Crystal; Functional; Result
Fm-3m SrF2(110) on F-43m GaP(111)B, fit 2; ML-r²SCAN+rVV10 with HSE06 band edges; valence band offset (SrF2 relative to GaP) -5.14 eV
rhombohedral Ba3V2O8(01-12) on a tetragonal CuInS2(110) substrate, lattice match 2; ML-r²SCAN+rVV10 with HSE06 band edges; valence band offset (Ba3V2O8 relative to CuInS2) -2.95 eV
tetragonal CuBS2(110) on a tetragonal Cu2HgSiTe4(001) substrate; ML-r²SCAN+rVV10 with HSE06 band edges; valence band offset (CuBS2 relative to Cu2HgSiTe4) -1.49 eV
Pm-3m CsAu(110) on Fd-3m La2Zr2O7(110), fit 2; ML-r²SCAN+rVV10 with HSE06 band edges; valence band offset (CsAu relative to La2Zr2O7) 2.71 eV
orthorhombic BaTiO3(100) on a rhombohedral La4Ti3O12(0001) substrate; ML-r²SCAN+rVV10 with HSE06 band edges; valence band offset (BaTiO3 relative to La4Ti3O12) 0.26 eV
P4bm Ba2TiSi2O8(110) on F-43m GaN(110); ML-r²SCAN+rVV10 with HSE06 band edges; valence band offset (Ba2TiSi2O8 relative to GaN) -2.07 eV
cubic LiH(100) on a cubic Ge(111) substrate, lattice match 2; ML-r²SCAN+rVV10 with HSE06 band edges; valence band offset (LiH relative to Ge) -1.88 eV
tetragonal CaMoO4(001) on an orthorhombic GeSe(100) substrate; ML-r²SCAN+rVV10 with HSE06 band edges; valence band offset (CaMoO4 relative to GeSe) -3.49 eV
cubic ScNiBi(110) on a hexagonal AgAlO2(11-20) substrate; ML-r²SCAN+rVV10 with HSE06 band edges; valence band offset (ScNiBi relative to AgAlO2) 2.42 eV
tetragonal AgLaOS(102) on a tetragonal BaWO4(001) substrate; ML-r²SCAN+rVV10 with HSE06 band edges; valence band offset (AgLaOS relative to BaWO4) 3.18 eV
cubic K3OI(110) on a cubic Mg2Sn(110) substrate; ML-r²SCAN+rVV10 with HSE06 band edges; valence band offset (K3OI relative to Mg2Sn) -1.03 eV
cubic PbTe(110) on a FeO(100) (Fm-3m) substrate; ML-r²SCAN+rVV10 with HSE06 band edges; valence band offset (PbTe relative to FeO) 0.12 eV
cubic SrSe(100) on a cubic ZnS(110) substrate, lattice match 2; ML-r²SCAN+rVV10 with HSE06 band edges; valence band offset (SrSe relative to ZnS) 0.70 eV
orthorhombic BaSi2O5(100) on a cubic Li2S(110) substrate; ML-r²SCAN+rVV10 with HSE06 band edges; valence band offset (BaSi2O5 relative to Li2S) -2.42 eV
R-3m RbLuO2(0001) on F-43m BAs(111)B; ML-r²SCAN+rVV10 with HSE06 band edges; valence band offset (RbLuO2 relative to BAs) -0.46 eV
orthorhombic InS(010) on a cubic KCl(100) substrate; ML-r²SCAN+rVV10 with HSE06 band edges; valence band offset (InS relative to KCl) 1.49 eV